compound, symmetry, case, theory, result
strontium cerium vanadium oxide SrCeV2O6, "Pmn2_1, no. 31", (010) slab, ML-DFT (r2SCAN), predicted gap at face 0.33 eV
calcium indium germanide CaInGe3, "Cmmm, no. 65", -, ML-DFT (r2SCAN), interband ε2 (3 eV) 17.7